Predictions of a model fitted to DFT for known or invented materials.

formula, space group, method, transverse speed of sound [km/s]
Mg4PdGa3, No. 25, ML-DFT-r2SCAN, 2.50
Sc7Zn3N2, No. 65, ML-DFT-r2SCAN, 4.03
CuSn2Ge2H8N2O6, P321, ML-r²SCAN+rVV10, 2.09
DyIrGa3, No. 107, ML-DFT-r2SCAN, 1.75
Ta4Nb2V6Mo9, C2/m, ML-DFT-r2SCAN, 2.49
AlInCuNi6N, No. 225, ML-DFT-r2SCAN, 2.82
K2V3Zn6SiRuO18, No. 12, ML-DFT-r2SCAN, 2.78
LaIrCuIn, No. 160, ML-DFT-r2SCAN, 1.67